Estimated by a model fitted to DFT

wurtzite ZnO (P6$_{3}$mc), fluorine-indium pair (F$_{\mathrm{i}}$–In$_{\mathrm{Zn}}$) by ML-HSE => pair binding energy for (In$_{\mathrm{Zn}}$–F$_{\mathrm{i}}$)$^{0}$ formed from In$_{\mathrm{Zn}}^{+1}$ + F$_{\mathrm{i}}^{-1}$ (energy cost of separating the pair) 0.72 eV
beta-Ga$_{2}$O$_{3}$, tantalum-magnesium pair (Ta$_{\mathrm{Ga}}$–Mg$_{\mathrm{Ga}}$) by ML-HSE => pair binding energy for (Mg$_{\mathrm{Ga}}$–Ta$_{\mathrm{Ga}}$)$^{0}$ formed from Mg$_{\mathrm{Ga}}^{-1}$ + Ta$_{\mathrm{Ga}}^{+1}$ (energy cost of separating the pair) 0.51 eV
baddeleyite-type HfO$_{2}$, lithium-silicon pair (Li$_{\mathrm{i}}$–Si$_{\mathrm{Hf}}$) by surrogate HSE => pair binding energy for (Si$_{\mathrm{Hf}}$–Li$_{\mathrm{i}}$)$^{0}$ formed from Si$_{\mathrm{Hf}}^{-1}$ + Li$_{\mathrm{i}}^{+1}$ (energy cost of separating the pair) 1.08 eV
monoclinic ZrO$_{2}$ (P2$_{1}$/c), carbon-lanthanum pair (C$_{\mathrm{i}}$–La$_{\mathrm{Zr}}$) by estimated HSE (remark: shallow levels aren't counted) => (-2/-3) charge transition level above the VBM 3.88 eV